Estimates, from a fitted model

Columns: ML-estimated lattice parameter a [Å]; ML-estimated highest phonon frequency [cm⁻¹]
In₂Ni₃Te₂ (R3̄m, rhombohedral) 5.67 239
EuNi₂As₂O₈ (R3̄, rhombohedral) 8.7 889
CsLaSn₂O₆ (Pm3̄m, cubic) 4.18 728
GdO₂ (Fm3̄m, cubic) 5.21 569
YMnFeSi₂ (I4/mmm, tetragonal) 4.05 418
NdOsAsO (P4/nmm, tetragonal) 4.00 481
Cu0.32In0.68Cr2Se4 (Fd-3m) 11.3 296
ScPtSi (P6̄2c, hexagonal) 7.0 389